crystal  symmetry  method  max. phonon frequency [cm-1]
LuAgO2  R-3m  ML-r²SCAN  658